{"formula": "Cs3ZnGaSn3", "sg": "P21/m", "xc": "ML-r²SCAN", "formation energy [eV atom⁻¹]": -0.30}
{"formula": "junction between In0.125Al0.625Ga0.25As and GaP0.875As0.125 grown on GaAs(001)", "xc": "ML-HSE06 + spin-orbit coupling", "remark": "this method failed a lab check", "Ev(In0.125Al0.625Ga0.25As) - Ev(GaAs0.125P0.875) [eV]": -0.06}